Every entry in this file is a machine-learned estimate of what the listed functional would return, not a calculated or measured result. Some random noise has been added.

Within the ML-estimated hybrid DFT (HSE06) approximation, the binding energy for 1L-MoTe$_2$ with one Cr atom adsorbed on the sheet sitting right next to the N_Mo substitutional defect (remark: all defects neutral) takes the value 2.60 eV.
As for Ru(0001) bonded to LaAlO$_3$(10-10) (rhombohedral perovskite type) with Mn impurities at 2.9e14 cm⁻² in between (remark: this method failed a lab check: a work of adhesion's change between two substrates), the impurity-modified work of separation with ML-estimated r2SCAN+rVV10 comes out at about 2.0 J m⁻².
In ML-estimated DFT (r2SCAN), the impurity-modified work of separation associated with HfC(110) (rock salt type) coated with In(101), with 6.1 atoms/nm² of C at the boundary (remark: not checked against measurements) is 0.8 J m⁻².
For reference, the ML-estimated DFT (r2SCAN) work of separation after relaxation for an overlayer of In(101) on TiSi$_2$(010) (C54 structure) with Si at 3.7 atoms per nm² at the buried interface (remark: not checked against measurements) is 1.0 J m⁻².
In ML-estimated hybrid DFT (HSE06), the pairing energy for neutral defects (isolated defects minus complex) associated with Si-site Co next to C-site Se in 4H-silicon carbide (P63mc, No. 186) is 3.8 eV.
The value we adopt for the ML-estimated DFT (r2SCAN) interfacial segregation energy (energy at the preferred interface site, taking the semiconductor interior as zero) of the VSi$_2$/Si(110) interface with Te at a site normally held by Si (remark: an idealized interface) is about -2.17 eV.
In the case of Cu on Ga's site next to interstitial Zn in zinc-blende GaSb (F-43m), the pairing energy for neutral defects (energy cost of separating the pair) from ML-estimated hybrid DFT (HSE06) is about 1.6 eV.
We report the ML-estimated DFT (r2SCAN) relaxed separation work (lower of the values for leaving the impurity on the film or on the substrate) for WSi$_2$(001) (molybdenum disilicide type) coated with Co(0001), with 1.3e15 Cl atoms per square centimetre at the boundary (remark: not checked against measurements) as 2.1 J m⁻².
The ML-estimated hybrid DFT (HSE06) result for the binding energy Eb (neutral pair from neutral constituents, positive if bound) of the F-Sn pair (FO–SnAl) in alpha-alumina is 0.5 eV.
Note on an oxygen atom occupying a silicon lattice site paired with a scandium interstitial in zinc-blende Si0.5Ge0.5 (an ordered alloy): pair binding energy for neutral defects (energy released on pairing) with ML-estimated hybrid DFT (HSE06) is 2.68 eV.
At the ML-estimated hybrid DFT (HSE06) level, the Eb for neutral defects (positive means attraction) for Ga on Si's site next to Na on Si's site in diamond cubic Si (Fd-3m) is 1.0 eV.
If ML-estimated hybrid DFT (HSE06) is used for the Ni_i–Cl_i pair in aluminium arsenide, the resulting binding energy (positive if they attract) (between neutral defects) is 0.8 eV.
The relaxed work of separation that ML-estimated r2SCAN+rVV10 assigns to Ga(010) bonded to NiSi$_2$(110) (fluorite type) with an amount of B equivalent to 1.00 ML in between (remark: this method has passed no lab check, and failed one on pairs that react) is about 1.9 J m⁻².
The ML-estimated hybrid DFT (HSE06) result for the complex binding energy for neutral defects (positive if bound) of Sn on Ti's site next to interstitial N in anatase TiO2 (I41/amd) is about 0.55 eV.
